formula  space group  theory  specific surface energy [J/m^2]
ZnVSi2 (101)  No. 123  ML-r²SCAN  1.05